{"compound": "Ca2Si2AsP3", "space_group": "C2", "system": "native phosphorus interstitial, in the growth that favours it most", "method": "ML-r2SCAN+rVV10 with HSE06 band edges", "remark": "further charges may be stable", "formation energy for E_F in the middle of the band gap [eV]": 1.6}